These calculated values have been blurred a little, so none is exact

| formula | space group | system | theory | remark | result |
|---|---|---|---|---|---|
| HfO2 | Pca21 | Ti on Hf's site next to Y on Hf's site | approximate HSE06 | - | 0/-1 thermodynamic level (from VBM) 1.2 eV |
| monoclinic Ga2O3 | - | Mg in place of one Ga atom | approximate HSE06 | - | ε(+1/0) referenced to the valence band edge -0.22 eV |
| hafnon, HfSiO4 | - | one Si atom in place of a host Hf atom with one B atom in place of a host Si atom as its nearest neighbour | approximate HSE06 | - | ε(0/-1) above the valence band maximum 1.52 eV |
| molybdenite (MoS2) | P63/mmc | C at a S site | approximate HSE06 | - | 0/-1 level, VBM-referenced 0.86 eV |
| 4H-SiC | P63mc | vacant C site as a nearest neighbour of a single Si vacancy | approximate HSE06 | - | energy of the +1/0 transition above the valence band top 1.36 eV |
| wurtzite BeO | P63mc | Be vacancy | approximate HSE06 | - | location of ε(+1/0) above the valence band edge 1.09 eV |
| α-quartz SiO2 | - | complex of Hf at a Si site and interstitial O | approximate HSE06 | - | transition level above valence band (-1/-2) 4.85 eV |
| monoclinic ZrO2 | - | C at an O site | approximate HSE06 | C_O(+6) may not be converged; the host may rearrange around C_O(+4) | +6/+4 ionization level above the VBM 2.34 eV |
| h-BN | P63/mmc | Al_B-B_N complex | approximate HSE06 | - | ε(-1/-2) referenced to the valence band edge 4.52 eV |
| HfZrO4 | Pc | Si on Hf's site next to Si on Hf's site, an ordered alloy | approximate HSE06 | the host may rearrange around Si_Hf–Si_Hf(+2) | ε(+2/+1) − E_V 0.95 eV |
| CaF2 | Fm-3m | one O atom in place of a host F atom with a vacancy on the F sublattice as its nearest neighbour | approximate HSE06 | the host may rearrange around O_F–v_F(+2) | location of ε(+2/+1) above the valence band edge 2.1 eV |
| wurtzite AlN | - | Zr occupying one Al site with a single Si atom replacing Al as its nearest neighbour | approximate HSE06 | the host may rearrange around Si_Al–Zr_Al(-1) | transition level above valence band (0/-1) 4.9 eV |
| alpha-Al2O3 | - | C_O-H_i complex | approximate HSE06 | C_O–H_i(+7) may not be converged; C_O–H_i(+5) may not be converged; the host may rearrange around C_O–H_i(+5) | transition level above valence band (+7/+5) 0.77 eV |
| zinc-blende GaP | F-43m | complex of a N_P substitution and interstitial H | approximate HSE06 | - | +1/0 charge-state transition energy above the VBM 0.89 eV |
| β-Si3N4 | - | single B atom replacing Si immediately neighbouring the Al_Si substitutional defect | approximate HSE06 | - | -1/-2 ionization level above the VBM 1.82 eV |
| wurtzite GaN | P63mc | extra, interstitial Ga atom beside Mn in place of one Ga atom | approximate HSE06 | Mn_Ga–Ga_i(+2) has rearranged away from the named sites; Mn_Ga–Ga_i(+1) has rearranged away from the named sites | thermodynamic charge transition level (+2/+1) from the valence band 2.19 eV |
| crystalline InGaZnO4, with Ga and Zn ordered in rows | - | W atom occupying an In site beside Li at a Zn site | approximate HSE06 | - | +1/0 charge-state transition energy above the VBM 3.46 eV |
| cubic Sc2O3 | Ia-3 | Zr on the Sc sublattice in the first coordination shell of the V_Sc defect | approximate HSE06 | the host may rearrange around Zr_Sc–v_Sc(+1) | transition level above valence band (+1/-2) 1.43 eV |
| SiGe, ordered as zinc blende (the real alloy is random) | - | Sb on Si's site next to a vacancy of Ge | approximate HSE06 | Sb_Si–v_Ge(+1) can rearrange into a lower defect; Sb_Si–v_Ge(0) can rearrange into a lower defect; Sb_Si–v_Ge can rearrange into a lower defect; at or just beyond a band edge in HSE06 | +1/0 thermodynamic level (from VBM) 0.18 eV |
| hexagonal La2O3 | - | Hf on La's site next to N on O's site | approximate HSE06 | Hf_La–N_O(+5) may not be converged | thermodynamic +5/+3 level above the valence band 1.14 eV |